## Mg₃Nb₂Te₈ (P3̄m1, No. 164), (112̄0)-oriented surface
ML-r2SCAN+rVV10 results
electron work function: 5.03 eV

## LaOsSiH₂ (P6₃/mmc, No. 194), (0001)-oriented surface
ML-GGA-PBEsol results
electron work function: 1.95 eV

## Ta₂Co₄ZnSn (I4₁/amd, No. 141), (101)-oriented surface
ML-r²SCAN results
electron work function: 4.45 eV

## Nb₂CuGa₂ (P4/mbm, No. 127), (210)-oriented surface
ML-r²SCAN results
electron work function: 4.48 eV

## Sc₂DyTaOs₄ (P4/mmm, No. 123), (112)-oriented surface
ML-r²SCAN results
electron work function: 4.14 eV

## W₃NiB (Pm3̄m, No. 221), (110)-oriented surface
ML-r²SCAN results
electron work function: 4.40 eV

## Mg₁₀Zr₉Si₂ (Fmm2, No. 42), (001)-oriented surface
ML-r²SCAN results
electron work function: 3.67 eV

## NaYNi4 (F-43m), (100) surface
ML-r2SCAN+rVV10 results
electron work function: 3.48 eV

## La₆HfO₁₂ (R3̄, No. 148), (101̄1)-oriented surface
ML-r²SCAN results
electron work function: 5.24 eV

## MoZnMg (I4₁/amd, No. 141), (116)-oriented surface
ML-r²SCAN results
electron work function: 3.99 eV

## AgNb₂ (P4₂/mmc, No. 131), (101)-oriented surface
ML-r2SCAN+rVV10 results
electron work function: 4.07 eV

## CuBi₃ (Pm3̄m, No. 221), (110)-oriented surface
ML-r2SCAN+rVV10 results
electron work function: 4.16 eV